Surrogate-model predictions

tetragonal HfO2 (001) with a tetragonal Zr3GeO8 (001) overlayer was studied in ML-r2SCAN+rVV10, where its W_sep equals 3.43 J/m².
Within ML-r2SCAN+rVV10, Pm-3m TiTc(110) on I-42d CuAlTe2(110) (remark: this method failed a lab check: work of separation) is found to have a W_sep of 2.15 J/m².